Estimates from a network trained on simulations for known or invented materials.

ThCu$_3$ [Pm-3m]
functional: ML-PBEsol with spin–orbit coupling
phonon-limited resistivity at 300 K: 25.9 μΩ cm